Estimated by a model fitted to DFT

Q: What does estimated r²SCAN+rVV10 give for a trigonal Ta₂C(101̄0)/tetragonal TiAl(001) junction?
A: The work of separation is 6.66 J/m².

Q: What does estimated r²SCAN+rVV10 give for an orthorhombic Ag₃Sn(100)/orthorhombic BaAg₂(011) junction?
A: The work of separation is 1.31 J/m².

Task: estimate the estimated r²SCAN+rVV10 result for Pm-3n Mo3Ga(110) on R-3m HgIn(11-20).
Answer: work of separation 2.94 J/m²

Q: What does estimated r²SCAN+rVV10 give for a cubic Nb(100)/cubic NbN(100) junction?
A: The work of separation is 2.81 J/m².

Q: What does estimated r²SCAN+rVV10 give for Im-3m Fe(111) on Pnma Ir2Si(001)?
A: The work of separation is 4.07 J/m².

Q: What does estimated r²SCAN+rVV10 give for a tetragonal Ti₂N(110)/tetragonal NbAs(101) junction?
A: The work of separation is 3.84 J/m².

Task: estimate the estimated r²SCAN+rVV10 result for a cubic TbMg(100)/tetragonal Cu₂ZnGeS₄(110) junction (remark: this method failed a lab check: work of separation).
Answer: work of separation 3.29 J/m²

Q: What does estimated r²SCAN+rVV10 give for Sr(001) on YVO₄(110) (remark: this method failed a lab check: a work of adhesion's change between two substrates)?
A: The work of separation is 1.08 J/m².

Q: What does estimated r²SCAN+rVV10 give for a cubic Pt(100)/tetragonal TiAlN₂(110) [rock salt (100)] junction?
A: The work of separation is 3.29 J/m².

Task: estimate the estimated r²SCAN+rVV10 result for P-3m1 TiSe2(0001) on Fm-3m SrO(100) (remark: this method failed a lab check: work of separation).
Answer: work of separation 0.49 J/m²

Task: estimate the estimated r²SCAN+rVV10 result for a cubic RuGe(100)/cubic BaTe(100) junction.
Answer: work of separation 1.41 J/m²

Q: What does estimated r²SCAN+rVV10 give for a hexagonal WN(101̄2)/orthorhombic Cu₃Sn(100) junction?
A: The work of separation is 3.34 J/m².

Task: estimate the estimated r²SCAN+rVV10 result for Pm-3n V3Sb(110) on P21/m ZrS3(001) (remark: this method failed a lab check: work of separation).
Answer: work of separation 4.31 J/m²

Task: estimate the estimated r²SCAN+rVV10 result for a cubic Rh(111)/hexagonal HfB₂(101̄1) junction.
Answer: work of separation 4.76 J/m²

Q: What does estimated r²SCAN+rVV10 give for P4/mcc NbTe4(100) on Fm-3m Li2Te(110) (remark: this method failed a lab check: work of separation)?
A: The work of separation is 0.4 J/m².

Task: estimate the estimated r²SCAN+rVV10 result for an orthorhombic ScSi(001)/cubic LaPt₂(111) junction.
Answer: work of separation 2.66 J/m²